Crystal; Symmetry; System; Theory; Remark; Result
Re₄Co₁₁Ge₅; R3̄m; -; ML-r²SCAN; -; intraband plasma frequency 2.22 eV
ZnGeAs₂; I4̄2d; vacant arsenic site; ML-HSE; further charges may be stable; (+1/0) donor level above the valence band 0.19 eV
LiSr3TaO6; R-3c; -; ML-HSE; -; predicted bandgap 5.44 eV
monoclinic Bi₂Ti₄O₁₁(201) contacted by cubic Pt(111); -; -; ML-r2SCAN+rVV10 with HSE06 band edges; this method failed a lab check; electron barrier height 1.14 eV
non-crystalline Ca₀.₇₇Si₀.₁₇Mg₀.₀₆Ox; -; -; ML-r²SCAN; a learned potential made the glass; static dielectric constant 12.2
Na₀.₅Ag₀.₅TaO₃/LaScO₃ heterojunction grown on Y₀.₅Bi₀.₅Ga₀.₇₅Lu₀.₂₅O₃(001); -; -; an ML model of a dielectric-dependent hybrid + SOC; this method failed a lab check; E_v(Na₀.₅Ag₀.₅TaO₃) - E_v(LaScO₃) 0.46 eV
Hg₆TePt₉Se₂; I4/mmm; -; ML-r²SCAN; -; predicted bandgap 0.00 eV
Sn3Ga2Cl4; P21/c; -; ML-r2SCAN+rVV10; -; E_f -0.81 eV atom⁻¹
K₀.₅Ag₀.₅Ta₀.₅Nb₀.₅O₃/LuAlO₃ heterojunction grown on BaTiO₃(001); -; -; an ML model of a dielectric-dependent hybrid + SOC; this method failed a lab check; E_v(K₀.₅Ag₀.₅Ta₀.₅Nb₀.₅O₃) - E_v(LuAlO₃) 0.22 eV
alpha-Bi₂Ti₄O₁₁; -; substitutional chlorine on the oxygen site; ML-HSE; further charges may be stable; (+1/0) donor level above the valence band 3.58 eV
TlF3; R-3c; Mg on Tl's site; ML-r2SCAN with HSE06 band edges; further charges may be stable; (0/−1) acceptor level above the valence band 1.95 eV
non-crystalline magnesium silicon yttrium oxynitride (Mg₀.₆₁Si₀.₃₁Y₀.₀₈O₁.₀₁₆N₀.₂₂₃); -; -; an ML model of a learned potential; -; ρ_mass 3.11 g cm⁻³
Ru(0001) on CaWO4(112) (scheelite structure); -; -; ML-r2SCAN+rVV10 with HSE06 band edges; -; electron barrier height 1.45 eV
amorphous Sb30Se70; -; -; ML-HSE; a learned potential made the glass; predicted E_g excluding tail states 1.39 eV
amorphous SiO₂/HfO₂ gate stack with 75% Al–25% Mo oxide dipole layer; -; -; ML-r²SCAN; "a learned potential made the glass; this method failed a lab check; the HfO2 is largely crystalline"; ΔV_th 0.130 V
C2/m TaSb2(10-1) on Pnma YF3(010); -; -; ML-r2SCAN+rVV10 with HSE06 band edges; this method failed a lab check; electron barrier height 4.34 eV